Output of a DFT surrogate for possibly hypothetical materials.

We ran ML-r2SCAN+rVV10 on a film of Ti8C5(01-12) [R-3m] on Al2O3(0001) [R-3c] (remark: this method failed a lab check) and found that its work per unit area to separate the interface into two free surfaces is 2.10 J m-2.

When a film of BaAu2P4(001) [Fddd] on CuGaS2(101) [I-42d] is calculated with ML-r2SCAN+rVV10 (remark: this method failed a lab check), the work per unit area to separate the interface into two free surfaces is 0.92 J m-2.

We ran ML-r2SCAN+rVV10 on a film of FeSe2(010) [Pnnm] on SrF2(110) [Fm-3m] (remark: this method failed a lab check) and found that its work per unit area to separate the interface into two free surfaces is 0.32 J m-2.

When a film of ZnWO4(110) [P2/c] on FeBO3(10-14) [R-3c] is calculated with ML-r2SCAN+rVV10 (remark: this method failed a lab check), the work per unit area to separate the interface into two free surfaces is 1.00 J m-2.

When P-6m2 WN(10-10) on Ia-3 Dy2O3(110) is calculated with ML-r2SCAN+rVV10 (remark: this method failed a lab check), the work per unit area to separate the interface into two free surfaces is 1.57 J m-2.

We ran ML-r2SCAN+rVV10 on a film of NdOCl(001) [P4/nmm] on Zn2SiO4(21-31) [R-3] (remark: this method failed a lab check) and found that its work per unit area to separate the interface into two free surfaces is 0.67 J m-2.

We ran ML-r2SCAN+rVV10 on a film of TiSi2(111) [Fddd] on FeSi(100) [P213] (remark: this method failed a lab check) and found that its work per unit area to separate the interface into two free surfaces is 3.52 J m-2.

When Pnma IrGe(001) on Pmn21 Cu2ZnSiS4(010) is calculated with ML-r2SCAN+rVV10 (remark: this method failed a lab check), the work per unit area to separate the interface into two free surfaces is 0.81 J m-2.

We ran ML-r2SCAN+rVV10 on P-6m2 MoC(10-10) on P-4m2 AlInP2(100) [zincblende (110)] (remark: this method failed a lab check) and found that its work per unit area to separate the interface into two free surfaces is 2.25 J m-2.

We ran ML-r2SCAN+rVV10 on a film of MnPS3(001) [C2/m] on MgRh2O4(100) [Fd-3m] (remark: this method failed a lab check) and found that its work per unit area to separate the interface into two free surfaces is 0.88 J m-2.

We ran ML-r2SCAN+rVV10 on I4/mcm W5Si3(100) on Fm-3m Cu(111), fit 2 (remark: this method failed a lab check) and found that its work per unit area to separate the interface into two free surfaces is 3.08 J m-2.

We ran ML-r2SCAN+rVV10 on a film of CuInTe2(110) [I-42d] on SrWO4(101) [I41/a] (remark: this method failed a lab check) and found that its work per unit area to separate the interface into two free surfaces is 0.40 J m-2.

We ran ML-r2SCAN+rVV10 on a film of ZrO2(001) [P42/nmc] on Al(100) [Fm-3m] (remark: this method failed a lab check) and found that its work per unit area to separate the interface into two free surfaces is 1.39 J m-2.

We ran ML-r2SCAN+rVV10 on a film of ZnS(110) [F-43m] on Cs2TeCl6(111) [Fm-3m] (remark: this method failed a lab check) and found that its work per unit area to separate the interface into two free surfaces is 0.26 J m-2.

We ran ML-r2SCAN+rVV10 on Fm-3m LiCl(100) on P6/mmm YGa2(10-11) (remark: this method failed a lab check) and found that its work per unit area to separate the interface into two free surfaces is 0.44 J m-2.

When P63mc Ru7B3(10-10) on R-3m RbTmS2(0001), fit 2 is calculated with ML-r2SCAN+rVV10 (remark: this method failed a lab check), the work per unit area to separate the interface into two free surfaces is 0.49 J m-2.

When Pn-3m Cu2O(111) on Im-3m W(100), fit 2 is calculated with ML-r2SCAN+rVV10 (remark: this method failed a lab check), the work per unit area to separate the interface into two free surfaces is 4.11 J m-2.

We ran ML-r2SCAN+rVV10 on P4132 Nb3Al2C(110) on P63cm YInO3(11-20) (remark: this method failed a lab check) and found that its work per unit area to separate the interface into two free surfaces is 2.41 J m-2.

We ran ML-r2SCAN+rVV10 on a film of Hf(0001) [P63/mmc] on FePt(100) [P4/mmm] (remark: this method failed a lab check) and found that its work per unit area to separate the interface into two free surfaces is 5.47 J m-2.

When a film of RbErS2(10-14) [R-3m] on RbBr(100) [Fm-3m] is calculated with ML-r2SCAN+rVV10 (remark: this method failed a lab check), the work per unit area to separate the interface into two free surfaces is 0.40 J m-2.

We ran ML-r2SCAN+rVV10 on a film of IrO2(100) [P42/mnm] on CaF2(110) [Fm-3m] (remark: this method failed a lab check) and found that its work per unit area to separate the interface into two free surfaces is 1.01 J m-2.

When I4/m Nb5Te4(100) on Pm-3m KZnF3(110) is calculated with ML-r2SCAN+rVV10 (remark: this method failed a lab check), the work per unit area to separate the interface into two free surfaces is 0.33 J m-2.

We ran ML-r2SCAN+rVV10 on a film of Cu3Au(111) [Pm-3m] on CdSe(110) [F-43m], fit 3 (remark: this method failed a lab check) and found that its work per unit area to separate the interface into two free surfaces is 1.12 J m-2.

We ran ML-r2SCAN+rVV10 on a film of YSi2(11-20) [P6/mmm] on XeF4(10-2) [P21/c] (remark: this method failed a lab check) and found that its work per unit area to separate the interface into two free surfaces is 4.84 J m-2.

We ran ML-r2SCAN+rVV10 on a film of ZnS(110) [F-43m] on Ge4As2Te7(0001) [R-3m] (remark: this method failed a lab check) and found that its work per unit area to separate the interface into two free surfaces is 0.26 J m-2.

We ran ML-r2SCAN+rVV10 on a film of TiN(100) [Fm-3m] on K3OI(100) [Pm-3m] (remark: this method failed a lab check) and found that its work per unit area to separate the interface into two free surfaces is 1.19 J m-2.

When P4/mbm Nb3B2(100) on Fm-3m TiC(100) is calculated with ML-r2SCAN+rVV10 (remark: this method failed a lab check), the work per unit area to separate the interface into two free surfaces is 3.62 J m-2.

We ran ML-r2SCAN+rVV10 on a film of TmAu(110) [Pm-3m] on ZrC(100) [Fm-3m] (remark: this method failed a lab check) and found that its work per unit area to separate the interface into two free surfaces is 2.24 J m-2.

When a film of Ge(110) [Fd-3m] on BaMoO4(001) [I41/a], fit 2 is calculated with ML-r2SCAN+rVV10 (remark: this method failed a lab check), the work per unit area to separate the interface into two free surfaces is 0.58 J m-2.

We ran ML-r2SCAN+rVV10 on a film of SrO(100) [Fm-3m] on CaI2(0001) [P-3m1] (remark: this method failed a lab check) and found that its work per unit area to separate the interface into two free surfaces is 0.25 J m-2.

We ran ML-r2SCAN+rVV10 on a film of SnO2(100) [P42/mnm] on AuSn4(001) [Ccce] (remark: this method failed a lab check) and found that its work per unit area to separate the interface into two free surfaces is 0.89 J m-2.

We ran ML-r2SCAN+rVV10 on a film of NaMgAs(101) [P4/nmm] on LaB6(111) [Pm-3m] (remark: this method failed a lab check) and found that its work per unit area to separate the interface into two free surfaces is 0.73 J m-2.